formula & theory & remark & result \\
\hline
Th$_{3}$Sb$_{4}$ (110)/trigonal SiO$_{2}$ (10-10) heterojunction & ML-r2SCAN+rVV10 with HSE06 band edges & - & valence band step from SiO$_{2}$ to Th$_{3}$Sb$_{4}$ 4.49 eV \\
Ba$_{2}$CaWO$_{6}$ (101)/CuGaSe$_{2}$ (103) heterojunction, coincidence cell 2 & ML-r2SCAN+rVV10 with HSE06 band edges & - & valence band step from CuGaSe$_{2}$ to Ba$_{2}$CaWO$_{6}$ -1.58 eV \\
Sb$_{2}$Se$_{3}$ (100)/Si (111) heterojunction & ML-r2SCAN+rVV10 with HSE06 band edges & - & valence band step from Si to Sb$_{2}$Se$_{3}$ -0.42 eV \\
Bi$_{2}$Te$_{2}$S (0001)/rhombohedral Al$_{2}$O$_{3}$ (0001) heterojunction, coincidence cell 2 & ML-r2SCAN+rVV10 with HSE06 band edges & - & valence band step from Al$_{2}$O$_{3}$ to Bi$_{2}$Te$_{2}$S 1.73 eV \\
Gd$_{3}$NbO$_{7}$ (100)/BAs (110) heterojunction & ML-r2SCAN+rVV10 with HSE06 band edges & 4f levels left out & valence band step from BAs to Gd$_{3}$NbO$_{7}$ -3.04 eV \\
GdScO$_{3}$ (001)/SnO$_{2}$ (100) heterojunction & ML-r2SCAN+rVV10 with HSE06 band edges & 4f levels left out & valence band step from SnO$_{2}$ to GdScO$_{3}$ 0.06 eV \\
P4/nmm BiOBr(001) on P21/c Ca3WO6(001) & ML-r2SCAN+rVV10 with HSE06 band edges & - & valence band step from Ca$_{3}$WO$_{6}$ to BiOBr -1.09 eV \\
Mg$_{3}$Nb$_{6}$O$_{11}$ (11-20)/DyNiSb (110) heterojunction & ML-r2SCAN+rVV10 with HSE06 band edges & 4f levels left out & valence band step from DyNiSb to Mg$_{3}$Nb$_{6}$O$_{11}$ -0.49 eV \\
Bi$_{4}$Si$_{3}$O$_{12}$ (110)/La$_{2}$O$_{2}$S (0001) heterojunction & ML-r2SCAN+rVV10 with HSE06 band edges & - & valence band step from La$_{2}$O$_{2}$S to Bi$_{4}$Si$_{3}$O$_{12}$ -0.99 eV \\
ScAlN$_{2}$ (100) [wurtzite (11-20)]/BaCu$_{2}$O$_{2}$ (001) heterojunction & ML-r2SCAN+rVV10 with HSE06 band edges & - & valence band step from BaCu$_{2}$O$_{2}$ to ScAlN$_{2}$ 0.43 eV \\
F-43m GaN(100) on Fm-3m CaO(100) & ML-r2SCAN+rVV10 with HSE06 band edges & - & valence band step from CaO to GaN 1.47 eV \\
I4/mmm Ba2HfS4(001) on Fm-3m LiI(100) & ML-r2SCAN+rVV10 with HSE06 band edges & - & valence band step from LiI to Ba$_{2}$HfS$_{4}$ 0.34 eV \\
BaGeF$_{6}$ (01-12)/monoclinic ScVO$_{4}$ (010) heterojunction & ML-r2SCAN+rVV10 with HSE06 band edges & - & valence band step from ScVO$_{4}$ to BaGeF$_{6}$ -2.77 eV \\
KF (100)/MgAl$_{2}$C$_{2}$ (0001) heterojunction & ML-r2SCAN+rVV10 with HSE06 band edges & - & valence band step from MgAl$_{2}$C$_{2}$ to KF -6.33 eV \\
trigonal SiO$_{2}$ (10-10)/CdP$_{2}$ (100) heterojunction & ML-r2SCAN+rVV10 with HSE06 band edges & - & valence band step from CdP$_{2}$ to SiO$_{2}$ -3.37 eV \\
tetragonal GeO$_{2}$ (110)/KCuO$_{2}$ (110) heterojunction & ML-r2SCAN+rVV10 with HSE06 band edges & - & valence band step from KCuO$_{2}$ to GeO$_{2}$ -2.37 eV \\
AlN (10-10)/tetragonal PbTiO$_{3}$ (100) heterojunction & ML-r2SCAN+rVV10 with HSE06 band edges & - & valence band step from PbTiO$_{3}$ to AlN 0.18 eV \\
P42/mnm MgF2(110) on F-43m AlSb(100) & ML-r2SCAN+rVV10 with HSE06 band edges & - & valence band step from AlSb to MgF$_{2}$ -6.80 eV \\
cubic GeTe (100)/Te$_{2}$SO$_{7}$ (010) heterojunction & ML-r2SCAN+rVV10 with HSE06 band edges & - & valence band step from Te$_{2}$SO$_{7}$ to GeTe 4.63 eV \\
La$_{2}$O$_{2}$Te (103)/InP (100) heterojunction, coincidence cell 2 & ML-r2SCAN+rVV10 with HSE06 band edges & - & valence band step from InP to La$_{2}$O$_{2}$Te -0.16 eV \\
Fm-3m NaBr(100) on P42/mnm TiO2(101) & ML-r2SCAN+rVV10 with HSE06 band edges & - & valence band step from TiO$_{2}$ to NaBr 0.10 eV \\
Fdd2 Au2O3(100) on Pnma Sr2Sn(100) & ML-r2SCAN+rVV10 with HSE06 band edges & - & valence band step from Sr$_{2}$Sn to Au$_{2}$O$_{3}$ -1.32 eV \\
AlN (10-10)/RbBr (100) heterojunction & ML-r2SCAN+rVV10 with HSE06 band edges & - & valence band step from RbBr to AlN 1.13 eV \\
rhombohedral LaAlO$_{3}$ (01-12)/GaAs (110) heterojunction, coincidence cell 2 & ML-r2SCAN+rVV10 with HSE06 band edges & - & valence band step from GaAs to LaAlO$_{3}$ -2.63 eV \\
InSe (0001) [P-6m2]/cubic GeTe (110) heterojunction & ML-r2SCAN+rVV10 with HSE06 band edges & - & valence band step from GeTe to InSe -1.08 eV \\
Fm-3m HfO2(110) on P63mc GaN(11-20) & ML-r2SCAN+rVV10 with HSE06 band edges & - & valence band step from GaN to HfO$_{2}$ -1.53 eV \\
RbHgF$_{3}$ (110)/Ge (111) heterojunction & ML-r2SCAN+rVV10 with HSE06 band edges & - & valence band step from Ge to RbHgF$_{3}$ -1.88 eV \\
RbHoO$_{2}$ (0001)/OsP$_{2}$ (101) heterojunction, coincidence cell 2 & ML-r2SCAN+rVV10 with HSE06 band edges & 4f levels left out & valence band step from OsP$_{2}$ to RbHoO$_{2}$ 0.24 eV \\
SnSe$_{2}$ (0001)/Ta$_{3}$N$_{5}$ (110) heterojunction & ML-r2SCAN+rVV10 with HSE06 band edges & - & valence band step from Ta$_{3}$N$_{5}$ to SnSe$_{2}$ -0.37 eV \\
Si (100)/As$_{2}$Se$_{3}$ (010) heterojunction, coincidence cell 2 & ML-r2SCAN+rVV10 with HSE06 band edges & - & valence band step from As$_{2}$Se$_{3}$ to Si 0.35 eV \\
Sc$_{2}$O$_{3}$ (110)/MoSe$_{2}$ (0001) heterojunction & ML-r2SCAN+rVV10 with HSE06 band edges & - & valence band step from MoSe$_{2}$ to Sc$_{2}$O$_{3}$ -1.31 eV \\
NaTmS$_{2}$ (10-14)/Zn$_{2}$SnO$_{4}$ (001) [spinel (100)] heterojunction, coincidence cell 2 & ML-r2SCAN+rVV10 with HSE06 band edges & 4f levels left out & valence band step from Zn$_{2}$SnO$_{4}$ to NaTmS$_{2}$ 1.31 eV \\